Machine-learning estimates, not calculations

{"formula": "D022 NbGa3(112) on a cubic YIr2(100) substrate", "xc": "ML-estimated r2SCAN+rVV10", "ideal work of separation (W_sep) [J/m^2]": 3.77}
{"formula": "cubic HoTl(110) on an orthorhombic SrSi6N8(110) substrate", "xc": "ML-estimated r2SCAN+rVV10", "remark": "this method failed a lab check: work of separation", "ideal work of separation (W_sep) [J/m^2]": 2.71}
{"formula": "tetragonal zirconia(001) on an orthorhombic potassium niobate (100) substrate", "xc": "ML-estimated r2SCAN+rVV10", "ideal work of separation (W_sep) [J/m^2]": 0.68}
{"formula": "cubic beryllium sulfide (100) on an orthorhombic AlInN2(010) [wurtzite (10-10)] substrate", "xc": "ML-estimated r2SCAN+rVV10", "ideal work of separation (W_sep) [J/m^2]": 2.1}
{"formula": "perovskite neodymium scandate (100) on a hexagonal lithium peroxide (10-12) substrate", "xc": "ML-estimated r2SCAN+rVV10", "ideal work of separation (W_sep) [J/m^2]": 1.69}
{"formula": "tetragonal molybdenum dioxide (100) on a cubic scandium trialuminide (100) substrate", "xc": "ML-estimated r2SCAN+rVV10", "ideal work of separation (W_sep) [J/m^2]": 2.49}
{"formula": "fcc cobalt(111) on a tetragonal Zr3Te(101) substrate", "xc": "ML-estimated r2SCAN+rVV10", "ideal work of separation (W_sep) [J/m^2]": 3.01}
{"formula": "film of rhodium(001) on Ta-terminated tantalum nitride (0001) (ε-TaN structure)", "xc": "ML-estimated r2SCAN+rVV10", "remark": "this method has passed no lab check, and failed one on pairs that react", "separation work [J/m^2]": 6.75}
{"formula": "δ-Ni2Si(100) on a tetragonal niobium tetratelluride (110) substrate", "xc": "ML-estimated r2SCAN+rVV10", "ideal work of separation (W_sep) [J/m^2]": 1.74}
{"formula": "half-Heusler niobium iron antimonide (110) on a monoclinic manganese phosphorus trisulfide (001) substrate", "xc": "ML-estimated r2SCAN+rVV10", "ideal work of separation (W_sep) [J/m^2]": 1.07}
{"formula": "W(110) on Li2SiO3(100) (lithium metasilicate structure)", "xc": "ML-estimated r2SCAN+rVV10", "remark": "this method failed a lab check: a work of adhesion's change between two substrates", "separation work [J/m^2]": 0.77}
{"formula": "1T-PdTe2(0001) on an anti-ThCr2Si2-type La2BiO2(101) substrate", "xc": "ML-estimated r2SCAN+rVV10", "ideal work of separation (W_sep) [J/m^2]": 1.2}